RaGa2SnO6 (C2/m), (131) surface / ML-r2SCAN / VBM depth below vacuum: 6.04 eV
Mg30HgZnSe32 (100) (Pm-3m) / ML-r²SCAN+rVV10 / VBM depth below vacuum: 5.31 eV